formula; symmetry; case; theory; remark; result
Ca6Hf9N16; I-42m; (001) slab; ML-r2SCAN; -; E_surf 1.15 J m⁻²
KNa2Fe3S6; P-1; -; ML-r²SCAN and HSE06; -; static dielectric constant ε0 10.7
Si3O7; P4/nmm; -; ML-r2SCAN; -; estimated band gap 4.60 eV
Sc4Al3Si10Ni3; Ibam; -; ML-r²SCAN+rVV10; -; E_f -0.53 eV/atom
K3AlAs2; P-1; As on Al's site, in the growth that favours it most; ML-r²SCAN+rVV10 with HSE06 band edges; further charges may be stable; defect formation energy at mid-gap 0.50 eV
La2NbO4; I-42m; (102) slab, from the bulk band edges; ML-HSE06; -; IP 2.93 eV
ThZr3O8; P-42m; H_i; ML-r²SCAN with HSE06 band edges; further charges may be stable; (+1/0) donor level above the valence band 4.17 eV
Ca6Sn15Ge3Ir2; Cmmm; -; ML-PBEsol+SOC; -; room-temperature resistivity 70 micro-ohm cm
NiNb3S6; P6322; -; ML-HSE06; -; estimated band gap 0.00 eV
ZnxCd1−xSe (x = 0.5)/CdxMg1−xSe (x = 0.625) heterojunction, coherently strained to (110)-oriented InP; -; -; ML-HSE06+SOC; this method failed a lab check; band offset VBM(Zn0.5Cd0.5Se) − VBM(Cd0.625Mg0.375Se) 0.16 eV
AlAs1−xSbx (x = 0.6875)/AlSb heterojunction, coherently strained to (001)-oriented InAs; -; -; ML-HSE06+SOC; this method failed a lab check; band offset VBM(AlAs0.3125Sb0.6875) − VBM(AlSb) -0.15 eV
NaBi3; Cmmm; -; ML-r²SCAN+rVV10; -; G-modulus 10.9 GPa
Bi2CuGe4O12; P-1; (111) slab, from the bulk band edges; ML-r2SCAN; -; IP 6.64 eV
RbKBa4O5; P2/m; -; ML-r2SCAN; -; Tr(κL)/3 of the isotopically pure material at 300 K (BTE, r2SCAN functional) 1.49 W/mK
Hf2Co2Si2C; P-4m2; -; ML-HSE06; -; estimated band gap 0.00 eV
Sc(0001)/MoN(0001) stack; -; -; ML-r²SCAN+rVV10; this method failed a lab check; work of interfacial separation per unit area 5.30 J m⁻²
Mg3Zn4CdAg2Se9; Cmm2; -; ML-r2SCAN; -; G-modulus 19.0 GPa
amorphous silicon titanium strontium oxynitride (Ti/(Si+Ti+Sr) = 0.26, Sr/(Si+Ti+Sr) = 0.11, N/(N+O) = 0.06); -; -; ML-r²SCAN with HSE06's shift; "a learned potential made the glass; this method failed a lab check"; estimated Tauc optical gap 4.35 eV
Pd2RuF8; C2/m; -; ML-r2SCAN; -; hole effective mass 6.1 m0
RbZr2Te3; P-3m1; (0001) slab; ML-r2SCAN; -; E_surf 0.37 J m⁻²
Rh4Ir5; Immm; -; ML-HSE06; -; estimated band gap 0.00 eV
tetragonal Pd4S(100)/rhombohedral NaInS2(10-14) contact; -; -; ML-r²SCAN+rVV10 with HSE06 band edges; this method failed a lab check; ΦBn 0.76 eV
SrLaSiC6; P6/mmm; -; ML-r2SCAN; -; room-temperature resistivity 17.4 micro-ohm cm
YCu; Pm-3m; Cu and Y on each other's sites, charge: 0; ML-r2SCAN; -; formation energy of a close antisite pair 2.68 eV
Sr2IrInC; P4/mmm; (104) slab; ML-r2SCAN; -; E_surf 0.84 J m⁻²
InAs1−xPx (x = 0.0625)/ZnxCd1−xTe (x = 0.8125) heterojunction, coherently strained to (001)-oriented InAs; -; -; ML-HSE06+SOC; this method failed a lab check; band offset VBM(InAs0.9375P0.0625) − VBM(Zn0.8125Cd0.1875Te) 0.03 eV
CdGa2SiAs4; I-42m; As vacancy; ML-DD-RSH-CAM; further charges may be stable; (0/-1) acceptor level above the valence band 0.86 eV
carbon; P63/mmc; manganese dissolved at low concentration; ML-r²SCAN+rVV10; -; dissolution energy from the elemental solute 5.04 eV
Cu(111)/BaO-terminated BaTiO3(001) stack; -; -; ML-r²SCAN+rVV10 with HSE06 band edges; -; ΦBn 2.33 eV
Bi2Te2O5(TeO3)2; P21/c; N on Te's site; ML-r²SCAN with HSE06 band edges; further charges may be stable; (0/-1) acceptor level above the valence band 1.33 eV
crystalline CuPt electrode on Al2O3; -; -; ML-r2SCAN; a learned potential made the glass; rigid work of separation 1.12 J m⁻²
a-Si0.74B0.24Al0.02O1.87; -; -; ML-r²SCAN with HSE06's shift; "a learned potential made the glass; this method failed a lab check"; estimated Tauc optical gap 8.16 eV